Provenance: each value below was estimated by a machine-learned model emulating the named method, and none was calculated or measured. Some random noise has been added.

Estimated HSE | a defect pair of a C dopant on an As site and a Re dopant on an Al site (CAs–ReAl) in aluminum arsenide (AlAs) | association energy (energy released on pairing) for neutral pair from neutral constituents | 1.21 eV
Note on the (H_As + N_i) complex in GaAs (gallium arsenide): binding energy (positive if they attract) (between neutral defects) with estimated HSE is about 3.13 eV.
Q: What is the estimated HSE binding energy (positive if they attract) (between neutral defects) for Si on the O site neighboring Pd at an interstitial site in ZnO? A: 3.0 eV.
In this work, the association energy (positive = bound) for neutral pair from neutral constituents for As on S's site next to interstitial Pd in 2H-WS2 (P63/mmc) at the estimated HSE level is 1.34 eV.
We report the estimated HSE complex binding energy (positive means attraction) for neutral pair from neutral constituents for the bismuth–niobium complex (Bi_N–Nb_i) in gallium nitride GaN as 1.0 eV.
For a Pt dopant on an In site next to a Zr interstitial in zinc-blende indium phosphide (F-43m, no. 216), we find the estimated HSE pair binding energy for neutral defects (isolated defects minus complex) to be 1.5 eV.
The value we adopt for the estimated HSE complex binding energy for neutral defects (energy cost of separating the pair) of the F-Ni pair (F_O–Niᵢ) in rutile germanium(IV) oxide (P4₂/mnm, tetragonal) is about 0.0 eV.
What does estimated HSE give for the pair binding energy of a complex of one zinc atom adsorbed on the sheet and the bromine-on-Se substitution at nearest-neighbour separation in 1L-WSe2 (remark: all defects neutral)? about 2.1 eV.
For a Sc interstitial defect adjacent to a Cr interstitial defect in cassiterite (tin dioxide), estimated HSE gives the association energy (> 0 is attractive) for neutral defects as 0.5 eV.
The estimated HSE functional places the pairing energy (neutral pair from neutral constituents, positive means attraction) for a Li–Pd defect pair (Li_i–Pd_i) in rutile tin(IV) oxide (P4_2/mnm) at about 0.6 eV.
The binding energy E<sub>b</sub> for neutral pair from neutral constituents (> 0 is attractive) for the Cl<sub>i</sub>–Cu<sub>i</sub> center in zinc-blende ZnS, according to estimated HSE, is 2.9 eV.
The predicted association energy for neutral pair from neutral constituents (isolated defects minus complex) for a Zn dopant on an Al site complexed with a N dopant on an As site in aluminum arsenide, using estimated HSE, is 0.6 eV.
For the (Mo_i–Bi_O) defect complex in Si2N2O (No. 36), the estimated HSE E_b (neutral pair from neutral constituents, positive means attraction) is 4.0 eV.
